Estimates, from a fitted model

For each compound: ML-estimated enthalpy of formation [eV/atom]; ML-estimated Young modulus [GPa]; ML-estimated coefficient of thermal conductivity [W/(cm K)]; ML-estimated Debye temperature [K]
Rh0.92Cr0.08 -0.02, 368, 0.77, 470
intermetallic Re0.67Ru0.33 -0.11, 481, 0.51, 450
Br2Mn2O11Te4 -1.3, 74, 0.0219, 290
Cs4GeO4 -1.9, 26.2, 0.0066, 160
O0.82Sb0.18 -0.61, 70, 0.058, 310
intermetallic YbPb2 -0.51, 55, 0.190, 140
SiAg 0.09, 103, 0.230, 310
Al4PtO7 -2.9, 307, 0.096, 690
KMn(SO4)2 -1.8, 51, 0.0256, 350
GeP3RuSe11 -0.22, 31.3, 0.0161, 180
ScSF (P2_1/c) -3.1, 116, 0.050, 450
erbium silver hydride (ErAgH4) -0.32, 82, 0.0270, 320
PbMg(BS3)2 -0.73, 50.0, 0.0142, 260
tantalum arsenide (Ta5As3) (I4/mcm) -0.50, 224, 0.053, 300
potassium rhenium selenide (KReSe4) -0.55, 20.3, 0.0134, 140
Sc2Sn2O7 -2.9, 266, 0.0326, 600
Y2Ag2SF14 -2.9, 32.6, 0.0064, 240
Pd2Ni -0.04, 165, 0.94, 320
SbWSe2NCl12 -0.63, 14.4, 0.0074, 140
magnesium arsenide (Mg2As) -0.58, 78, 0.067, 360
F5Ge3 -2.0, 26.4, 0.0154, 220
intermetallic Gd2Mg17 -0.07, 60, 0.223, 330
intermetallic Cu3Hg2 0.01, 69, 0.61, 190
Tl3AuSe2 -0.30, 25.2, 0.00443, 100